Values estimated by a neural network for possibly hypothetical materials

tetragonal Rb10Y3Sc2I5O30 (space group P-4) / ML-r2SCAN meta-GGA / modulus of rigidity 59 GPa
orthorhombic MgInPTe (space group Pmn21) / ML-r²SCAN+rVV10 / modulus of rigidity 20.2 GPa
orthorhombic Mg3ZrPt4 (space group Pmma) / ML-r2SCAN meta-GGA / modulus of rigidity 54 GPa
hexagonal MoZnPt6 (space group P-6m2) / ML-r2SCAN meta-GGA / modulus of rigidity 84 GPa